Throughout this document, values are a machine-learned model's estimates of what the named functional would produce, not calculations or measurements. Some random noise has been added.

Applied to boron substituting for Ge at the interface that Ge (111) forms with ZrRu (remark: an idealized interface), surrogate DFT (r2SCAN) gives the minimum segregation energy (interface minus semiconductor interior, at the most favourable site) as -0.50 eV.
For an overlayer of Rh (001) on corundum-structured Ga2O3 (11-20) with chlorine at an areal density of 9.1 nm^-2 at the buried interface (remark: not checked against measurements), the relaxed film-substrate work of separation at the surrogate DFT (r2SCAN) level of theory is 0.0 J/m2.
The surrogate hybrid DFT (HSE06) binding energy (positive if they attract) (between neutral defects) for the Br$_\text{N}$–Zr$_\text{Si}$ pair in β-trisilicon tetranitride is 1.91 eV.
The short answer is that the surrogate hybrid DFT (HSE06) pair binding energy (energy released on pairing) for neutral pair from neutral constituents for interstitial B neighboring interstitial Al in ZrSiO4 (zirconium orthosilicate) (I41/amd, #141) is -0.5 eV.
Density functional theory with surrogate hybrid DFT (HSE06) puts the binding energy (cost of moving the two defects far apart, all species neutral) for a defect pair in monolayer WSe2 with one carbon atom adsorbed on the sheet next to gallium on the W sublattice at 1.8 eV.
Next is Ag (001) on IrO2 (100) with 4.7 atoms/nm² of carbon trapped beneath the film (remark: not checked against measurements), where surrogate DFT (r2SCAN) puts the relaxed adhesion energy (work per area to split the interface, minimized over which surface keeps the impurity) at about 0.1 J/m2.
Evaluating the pairing energy (neutral defects, positive if bound) for the Li–Bi complex (Li_i–Bi_O) in tetragonal TiSrO3 (I4/mcm) with surrogate hybrid DFT (HSE06) gives about 1.9 eV.
Turning to a vacancy decorated with one Bi and two C on adjacent substitutional sites in α-germanium, the surrogate hybrid DFT (HSE06) total binding energy (neutral cluster relative to all its separate neutral parts, positive if bound) amounts to 1.9 eV.
For substitutional aluminum on the Ge site at the Ru2Si (Co2Si type)/Ge (111) interface (remark: an idealized interface), the best-site segregation energy (interface minus semiconductor interior) at the surrogate DFT (r2SCAN) level of theory is -1.3 eV.
In surrogate DFT (r2SCAN), the best-site segregation energy associated with the Zn_Si substitutional defect at the plane of contact between NbGe2 and Si (001) (remark: an idealized interface) is -2.0 eV.
What does surrogate hybrid DFT (HSE06) give for the interstitial binding energy (relative to the existing neutral cluster and a distant neutral interstitial, positive if bound) of interstitial molybdenum added to a vacancy whose nearest neighbours include four Si in diamond-cubic Ge (Fd-3m)? 4.25 eV.
Surrogate DFT (r2SCAN) predicts the solute segregation energy (energy with the dopant at its preferred interface site less that with it in the semiconductor) for substitutional bismuth on the Si site at the interface of Er5Si3 (Mn5Si3 type) on Si (001) (remark: an idealized interface) to be -1.2 eV.
According to surrogate hybrid DFT (HSE06), the association energy (neutral defects, positive means attraction) for a complex of an As substitutional on O and a S interstitial defect (As_O–Sᵢ) in cubic Y₂O₃ equals 1.5 eV.
Surrogate hybrid DFT (HSE06) sequential binding energy (energy with which the preformed neutral cluster holds one further neutral interstitial) for the iron interstitial bound to a dopant-vacancy complex of composition Sn3V in diamond-cubic Ge: about 2.1 eV.
Note that the surrogate hybrid DFT (HSE06) E_bind for neutral defects (positive = bound) for the Ru-Ti pair (Ru_i–Ti_i) in bixbyite In2O3 (Ia-3) is 1.01 eV.
Surrogate DFT (r2SCAN) | an interstitial fluorine atom at the interface between PtGe and Si (111) (remark: an idealized interface) | dopant segregation energy (best interface site relative to the semiconductor interior, negative if the interface is preferred) | -1.1 eV
This section concerns carbon at a site normally held by Si located at the SiGe (001)/a-Al0.6Hf0.4O1.7 boundary (remark: an idealized interface; a learned potential made the glass), whose segregation energy (dopant energy at the best interface site minus that inside the semiconductor) in surrogate DFT (r2SCAN) is -0.99 eV.
